Machine-learning estimates, not calculations

At the surrogate HSE06 level, one Te atom in place of a host Se atom next to the Mg_Zn substitutional defect in sphalerite ZnSe shows a binding energy with the Fermi level at the valence band's top of 0.16 eV.

According to estimated HSE06, an extra Co atom between lattice sites paired with a single Lu atom replacing Hf at nearest-neighbour distance in HfO2 in Pca21 has a binding energy with the Fermi level at the conduction band's bottom of -0.04 eV.